At the ML model of the study of adsorption in HSE06+D4 (starting from r²SCAN+rVV10's structures) level, CrZr10VPTe15 (001) (Pm, No. 6) shows an adsorption energy of C by HSE06+D4 of 2.73 eV.